Surrogate-model predictions

With surrogate r2SCAN+rVV10, we obtain for A15 W(110)/MnSb(10-10) a W_sep of 3.3 J/m². Calculations on KBr(100)/Mg2Si(110) with surrogate r2SCAN+rVV10 yield a W_sep of 0.3 J/m². With surrogate r2SCAN+rVV10, we obtain for Ta2C(0001)/Ti2GaN(0001) a W_sep of 6.1 J/m². With surrogate r2SCAN+rVV10, we obtain for Ni(001) bonded to Si-terminated V3Si(111) (remark: this method has passed no lab check, and failed one on pairs that react) a W_sep of 4.6 J/m². Calculations on MgBr2(0001)/RbHoO2(10-11) with surrogate r2SCAN+rVV10 yield a W_sep of 0.2 J/m². Calculations on Pm-3m TbZn(110) on Im-3m W(110) with surrogate r2SCAN+rVV10 yield a W_sep of 3.6 J/m². Calculations on WS2(0001)/CdAs2(110) with surrogate r2SCAN+rVV10 yield a W_sep of 0.5 J/m². Calculations on CrO2(110)/Pt6Si5(001) with surrogate r2SCAN+rVV10 yield a W_sep of 3 J/m². With surrogate r2SCAN+rVV10, we obtain for Cr2AlC(0001)/YPt3(100) a W_sep of 5.4 J/m². Calculations on Im-3m Na(110) on P21/m Ir4Si5(001) with surrogate r2SCAN+rVV10 yield a W_sep of 1.6 J/m². With surrogate r2SCAN+rVV10, we obtain for Fm-3m Co2FeSi(110) on Pnma Sb2Se3(101) (remark: this method failed a lab check: work of separation) a W_sep of 1.8 J/m². Calculations on NdPt2(110)/Ca4Sb2O(001) with surrogate r2SCAN+rVV10 (remark: this method failed a lab check: work of separation) yield a W_sep of 1.5 J/m². With surrogate r2SCAN+rVV10, we obtain for Al(100)/LaB6(111) a W_sep of 1.4 J/m². With surrogate r2SCAN+rVV10, we obtain for tetragonal YSi2(103)/NbRh3(100) a W_sep of 5 J/m². With surrogate r2SCAN+rVV10, we obtain for CdAs2(110)/CaH2(001) a W_sep of 0.9 J/m². Calculations on Ni3N(10-11)/body-centered cubic W(110) with surrogate r2SCAN+rVV10 yield a W_sep of 5.1 J/m².